crystal	space group	case	method	remark	result
RhAuBa2	P4/mmm	(111) surface	ML-DFT-r2SCAN	-	energy of hydrogen adsorption with the regularized-restored SCAN (r²SCAN) functional -0.76 eV
Li6MgTe4	P-42m	-	ML-DFT-r2SCAN	-	G-modulus 15.8 GPa
PtAg2O3	#8	-	ML-DFT-r2SCAN	-	electronic dielectric constant 9.1
amorphous Ag37Sb8Ta55	-	-	ML-r²SCAN+rVV10	a learned potential made the glass	ΔEf 0.26 eV atom⁻¹